Estimated by a model fitted to DFT

{"compound": "monoclinic hafnium oxide", "space_group": "No. 14", "system": "hafnium-site beryllium complexed with hafnium-site strontium", "method": "estimated DFT-HSE06", "E_bind (positive means attraction) for Be_Hf^× + Sr_Hf′′ → (Be_Hf-Sr_Hf)′′ [eV]": 1.88}